ML-r2SCAN+rVV10 predicts that RhTeCl [C2/m] has a hole eff. mass of 1.61 m₀.